## Cu2CdSiTe4 in I-42m
ML-r2SCAN+rVV10, quasi-harmonic to first order results
r²SCAN orientation-averaged coefficient of linear thermal expansion at 300 K: 8.8 ppm/°C

## YRhC2 in Amm2
ML-r2SCAN, quasi-harmonic to first order results
r²SCAN orientation-averaged coefficient of linear thermal expansion at 300 K: 7.0 ppm/°C

## NaMn2ZnIr2Pd2 in P4mm
ML-DFT (r2SCAN) results
mean linear CTE at 300 K: 14.3 ppm/°C

## NbCo2Ti in R-3m
ML-r2SCAN, quasi-harmonic to first order results
r²SCAN orientation-averaged coefficient of linear thermal expansion at 300 K: 7.8 ppm/°C

## Pd2Pt4Au6S15 in Cc
ML-DFT (r2SCAN) results
mean linear CTE at 300 K: 6.0 ppm/°C

## Mn2GaCr3Te8 in R-3m
ML-r2SCAN, quasi-harmonic to first order results
r²SCAN orientation-averaged coefficient of linear thermal expansion at 300 K: 9.5 ppm/°C

## NaY2Se3 in P6_3/mmc
ML-r2SCAN+rVV10 results
mean linear CTE at 300 K: 16.0 ppm/°C

## AuNi3Cd2 in I4_1/amd
ML-r2SCAN, quasi-harmonic to first order results
r²SCAN orientation-averaged coefficient of linear thermal expansion at 300 K: 15.7 ppm/°C

## Ba6BiSb2As in P2_1/c
ML-r2SCAN, quasi-harmonic to first order results
r²SCAN orientation-averaged coefficient of linear thermal expansion at 300 K: 13.0 ppm/°C

## Y3In2Ga3O12 garnet
ML-r2SCAN, quasi-harmonic to first order results
r²SCAN orientation-averaged coefficient of linear thermal expansion at 300 K: 7.2 ppm/°C

## UCrB4 in Pbam
ML-DFT (r2SCAN) results
mean linear CTE at 300 K: 6.0 ppm/°C

## ZrTi2S in Pnma
ML-r2SCAN, quasi-harmonic to first order results
r²SCAN orientation-averaged coefficient of linear thermal expansion at 300 K: 8.5 ppm/°C

## Hf3InN2 in Immm
ML-r2SCAN, quasi-harmonic to first order results
r²SCAN orientation-averaged coefficient of linear thermal expansion at 300 K: 7.6 ppm/°C

## Th5N4H8 in C2/m
ML-r2SCAN, quasi-harmonic to first order results
r²SCAN orientation-averaged coefficient of linear thermal expansion at 300 K: 9.2 ppm/°C

## Ac3Pr4Ni17Ge6 in Cmcm
ML-DFT (r2SCAN) results
mean linear CTE at 300 K: 12.9 ppm/°C

## HfMg2Zr2Zn4O12 in Cc
ML-r2SCAN, quasi-harmonic to first order results
r²SCAN orientation-averaged coefficient of linear thermal expansion at 300 K: 5.7 ppm/°C

## PdAu3O4 in Pmma
ML-DFT (r2SCAN) results
mean linear CTE at 300 K: 6.1 ppm/°C

## Cs2WO4 in Pnma
ML-DFT (r2SCAN) results
mean linear CTE at 300 K: 23.9 ppm/°C

## Ba7Y6Ge12Mo6C3 in C2/m
ML-DFT (r2SCAN) results
mean linear CTE at 300 K: 10.1 ppm/°C

## Pt4Mn7Cu in P-3m1
ML-r2SCAN, quasi-harmonic to first order results
r²SCAN orientation-averaged coefficient of linear thermal expansion at 300 K: 12.2 ppm/°C

## ordered CuSe0.5S0.5 in R3m
ML-DFT (r2SCAN) results
mean linear CTE at 300 K: 10.5 ppm/°C

## NaTa3O8 in P21/c
ML-r2SCAN, quasi-harmonic to first order results
r²SCAN orientation-averaged coefficient of linear thermal expansion at 300 K: 6.6 ppm/°C

## ThNb2CdAg16Se4S12 in P-1
ML-r2SCAN, quasi-harmonic to first order results
r²SCAN orientation-averaged coefficient of linear thermal expansion at 300 K: 14.0 ppm/°C

## ZnScInO4 in R3m
ML-r2SCAN, quasi-harmonic to first order results
r²SCAN orientation-averaged coefficient of linear thermal expansion at 300 K: 5.6 ppm/°C

## Zr3Ni6Ga2 in Im-3m
ML-r2SCAN, quasi-harmonic to first order results
r²SCAN orientation-averaged coefficient of linear thermal expansion at 300 K: 11.1 ppm/°C

## Zr2AuSn3 in P-4m2
ML-r2SCAN, quasi-harmonic to first order results
r²SCAN orientation-averaged coefficient of linear thermal expansion at 300 K: 11.7 ppm/°C

## GaFe2V3O12 in C2
ML-r2SCAN, quasi-harmonic to first order results
r²SCAN orientation-averaged coefficient of linear thermal expansion at 300 K: 6.6 ppm/°C

## Lu5Co6Ni5 in R-3m
ML-r2SCAN, quasi-harmonic to first order results
r²SCAN orientation-averaged coefficient of linear thermal expansion at 300 K: 12.1 ppm/°C

## Ni(BrO3)2 in Pa-3
ML-r2SCAN+U results
mean linear CTE at 300 K: 17.6 ppm/°C

## Ti2SiGe in Pnma
ML-r2SCAN, quasi-harmonic to first order results
r²SCAN orientation-averaged coefficient of linear thermal expansion at 300 K: 9.2 ppm/°C

## Y3Ti2Se3S4 in Cm
ML-r2SCAN+rVV10, quasi-harmonic to first order results
r²SCAN orientation-averaged coefficient of linear thermal expansion at 300 K: 9.6 ppm/°C

## MnV3S6 in P6_322
ML-DFT (r2SCAN) results
mean linear CTE at 300 K: 12.1 ppm/°C